# Output of a DFT surrogate for known or invented materials (not simulated directly)

At the ML-r2SCAN level, Mg3Ni on amorphous HfSiO4 (remark: a learned potential made the glass) shows a work of separation W_sep without relaxation of 1.31 J/m².
According to ML-r2SCAN, AlLa in contact with a-SiO₂ (remark: a learned potential made the glass) has a work of separation W_sep without relaxation of 2.12 J/m².
According to ML-r2SCAN, crystalline Si₃NbC₄ in contact with a-HfO₂, with 2 interfacial O atoms per nm² (remark: a learned potential made the glass) has a work of separation W_sep without relaxation of 3.40 J/m².
According to ML-r2SCAN, largely disordered Al₃Pb in contact with a-Al₂O₃ (remark: a learned potential made the glass) has a work of separation W_sep without relaxation of 1.27 J/m².
At the ML-r2SCAN level, crystalline CuZr in contact with a-ZrO₂ (remark: a learned potential made the glass) shows a work of separation W_sep without relaxation of 3.97 J/m².
According to ML-r2SCAN, Cd₃Ag in contact with a-Al₂O₃ (remark: a learned potential made the glass) has a work of separation W_sep without relaxation of 0.51 J/m².
According to ML-r2SCAN, crystalline Al3Ag on amorphous SiO2 (remark: a learned potential made the glass) has a work of separation W_sep without relaxation of 0.77 J/m².
At the ML-r2SCAN level, Y₃Zr in contact with a-HfO₂, with 7 interfacial O atoms per nm² (remark: a learned potential made the glass) shows a work of separation W_sep without relaxation of 3.54 J/m².